Within ML-r²SCAN+rVV10, Mo(110) on Si3N4(10−10) (β-silicon nitride structure) (remark: this method failed a lab check) is found to have an interfacial cleavage energy of 3.4 J m-2.
TiN(001) on AlF3(01−12) (rhombohedral trifluoride structure) was studied in ML-r²SCAN+rVV10 (remark: this method failed a lab check), where its interfacial cleavage energy equals 0.6 J m-2.
In(101) bonded to Mg-ended KMgF3(001) was studied in ML-r²SCAN+rVV10 (remark: this method failed a lab check), where its interfacial cleavage energy equals 0.3 J m-2.
Within ML-r²SCAN+rVV10, Ag(111) bonded to Ta2C(01−12) (remark: this method failed a lab check) is found to have an interfacial cleavage energy of 2.6 J m-2.
Within ML-r²SCAN+rVV10, Nb(110) on BaWO4(001) (scheelite structure) (remark: this method failed a lab check) is found to have an interfacial cleavage energy of 1.4 J m-2.
Within ML-r²SCAN+rVV10, Nb(110) on LaPO4(010) (monazite structure) (remark: this method failed a lab check) is found to have an interfacial cleavage energy of 0.9 J m-2.
Within ML-r²SCAN+rVV10, Cr(110) on CeO2(111) (fluorite structure) (remark: this method failed a lab check) is found to have an interfacial cleavage energy of 2.6 J m-2.
Within ML-r²SCAN+rVV10, Be(0001) on WB(112) (α-MoB structure) (remark: this method failed a lab check) is found to have an interfacial cleavage energy of 3.3 J m-2.